Surrogate-model predictions for possibly hypothetical materials (not simulated directly).

With ML-r²SCAN, we obtain for TiNb₂ (space group P2₁/m) an average sound velocity of 2.4 km/s.